Estimates, from a fitted model

For each compound: ML-estimated E_g [electronvolts]; ML-estimated bulk modulus K [GPa]; ML-estimated heat of formation [eV/atom]; ML-estimated shear modulus [GPa]
Cd<sub>0.9</sub>Mg<sub>0.1</sub>Se: 1.97 53 -0.79 15.1
Rb<sub>2</sub>Ti<sub>0.7</sub>Zr<sub>0.3</sub>Br<sub>6</sub>: 1.89 13 -1.76 7.0
BeCdTe<sub>2</sub>: 2.50 51 -0.44 22.7
HoRbS<sub>4</sub>Si: 3.57 28 -1.66 16.0
Mg<sub>2</sub>Al<sub>2</sub>Se<sub>5</sub>: 3.20 44 -1.27 22.0
CsW<sub>1.84</sub>Ti<sub>0.16</sub>O<sub>6</sub>: 3.22 79 -2.33 40.4
Bi<sub>0.9</sub>Sb<sub>1.1</sub>Te<sub>3</sub>: 0.16 39 -0.13 19.4
CoC2(ON)2: 3.86 37 -0.49 20.4